| compound | space group | case | functional | remark | result |
|---|---|---|---|---|---|
| cubic TlBr(110)/tetragonal CuAlTe2(110) junction | - | - | ML-r2SCAN+rVV10 with HSE06 band edges | - | valence offset (film less substrate) -1.63 eV |
| NiSi5 | I4/mcm | paired Si-on-Ni and Ni-on-Si antisites, charge: 0 | ML-r2SCAN | - | energy to exchange two nearby atoms 1.81 eV |
| CaTiSO6 | Cmm2 | - | ML-r2SCAN+U | - | bulk modulus 128 GPa |
| BiInMoO6 | P-31c | Sn on the In site | ML-DD-RSH-CAM | further charges may be stable | transition level above valence band (+1/0) 1.99 eV |
| LaPdIn6 | P4/mmm | neutral In vacancy, In-rich | ML-r2SCAN | - | formation energy 0.60 eV |
| Al2Zn9GaCo4Ni8 | Cmm2 | - | ML-r2SCAN | - | bulk modulus 162 GPa |
| melt-quenched amorphous Ge0.17As0.32S0.51 | - | - | ML-HSE06 | a learned potential made the glass | estimated gap without tail states 2.52 eV |
| In0.5Ga0.5As0.9375Sb0.0625/In0.0625Al0.9375As on GaAs(110) | - | - | ML-HSE06 with spin–orbit coupling | this method failed a lab check | electron barrier from the first layer into the second 0.43 eV |
| TiFeCoGa(110) slab | F-43m | - | ML-PBEsol | - | surface energy 2.78 J/m2 |
| RbPbNb3WO12 | R3m | - | ML-r2SCANh | without LO-TO splitting | highest zone-center phonon frequency 985 cm-1 |
| amorphous Ag82Al15Ga3 oxide | - | - | ML-r2SCAN+rVV10 | a learned potential made the glass | formation energy -1.07 eV/atom |
| AlPtAsO6 | P-31c | - | ML-r2SCAN+U | - | shear modulus 141 GPa |
| amorphous Y78Si15Ba7 oxide | - | - | ML-r2SCAN+rVV10 | a learned potential made the glass | formation energy -3.69 eV/atom |
| CsKAg2C4 | P4/mmm | - | ML-r2SCAN | without LO-TO splitting | highest zone-center phonon frequency 1911 cm-1 |
| Zn4GaNi2Ge5 | P-3m1 | - | ML-HSE06 | - | estimated band gap 0.00 eV |
| cubic PrHg(110)/orthorhombic Sr2PdO3(001) interface, fit 2 | - | - | ML-r2SCAN+rVV10 | this method failed a lab check | work of separation 1.37 J/m² |